Learned estimates of DFT results for real and hypothetical materials.

With ML-r²SCAN+rVV10, we obtain for Y6SbAs2Te3 (C2/m) a fraction of daylight transmitted by a 10-nm-thick film of 57.7 %. Calculations on Ba2Ag2Tl (C2/m) with ML-DFT-r2SCAN yield a fraction of daylight transmitted by a 10-nm-thick film of 39.8 %. With ML-DFT-r2SCAN, we obtain for Ti2Cu7In3 (P2/m) a fraction of daylight transmitted by a 10-nm-thick film of 23.2 %. Calculations on Sr$_2$C$_6$AgAl (C2/m) with ML-DFT-r2SCAN yield a fraction of daylight transmitted by a 10-nm-thick film of 71.8 %. With ML-DFT-r2SCAN, we obtain for Ag2Cu9Ga (C2) a fraction of daylight transmitted by a 10-nm-thick film of 41.8 %. Calculations on Cu$_6$Fe$_7$GaGe$_5$ (P4$_2$/mcm) with ML-DFT-r2SCAN yield a fraction of daylight transmitted by a 10-nm-thick film of 24.0 %. Calculations on AlLa$_6$Se$_2$S$_3$ (C2/m) with ML-DFT-r2SCAN yield a fraction of daylight transmitted by a 10-nm-thick film of 59.9 %. Calculations on AlRh$_2$Si (Fdd2) with ML-DFT-r2SCAN yield a fraction of daylight transmitted by a 10-nm-thick film of 27.8 %. With ML-DFT-r2SCAN, we obtain for Al$_6$Zn$_2$Ba (P4/mmm) a fraction of daylight transmitted by a 10-nm-thick film of 10.4 %. Calculations on La$_2$Sr$_6$Ba (C2/m) with ML-DFT-r2SCAN yield a fraction of daylight transmitted by a 10-nm-thick film of 45.8 %. With ML-DFT-r2SCAN, we obtain for Al$_2$Pd$_5$Ca$_5$ (C2/m) a fraction of daylight transmitted by a 10-nm-thick film of 46.0 %. Calculations on YCu$_3$Pd$_4$ (Pmma) with ML-DFT-r2SCAN yield a fraction of daylight transmitted by a 10-nm-thick film of 24.9 %.